Estimated by a model fitted to DFT

P6/mmm ScB2(10-11) on P63/mmc Mg(0001) was studied in ML-r2SCAN+rVV10, where its work of interfacial separation equals 1.9 J/m^2.
hexagonal indium nitride (11-20)/B1 potassium fluoride (100) was studied in ML-r2SCAN+rVV10, where its work of interfacial separation equals 0.4 J/m^2.
Within ML-r2SCAN+rVV10, Pnma PdSi(101) on Fddd TiSi2(010) is found to have a work of interfacial separation of 2.5 J/m^2.
P63/mmc CuS(0001) on P63/mmc LaSeF(0001) was studied in ML-r2SCAN+rVV10 (remark: this method failed a lab check: work of separation), where its work of interfacial separation equals 0.9 J/m^2.
trigonal platinum diselenide (0001)/trigonal erbium oxyselenide (0001) was studied in ML-r2SCAN+rVV10 (remark: this method failed a lab check: work of separation), where its work of interfacial separation equals 0.6 J/m^2.
C2/c LuNbO4(010) on Fm-3m ZrO2(110) was studied in ML-r2SCAN+rVV10, where its work of interfacial separation equals 1.1 J/m^2.
β-DyH2(110)/rhombohedral calcium cyanamide (01-12) was studied in ML-r2SCAN+rVV10 (remark: this method failed a lab check: work of separation), where its work of interfacial separation equals 0.9 J/m^2.
body-centered cubic sodium(110)/tetragonal niobium arsenide (101) was studied in ML-r2SCAN+rVV10, where its work of interfacial separation equals 1.5 J/m^2.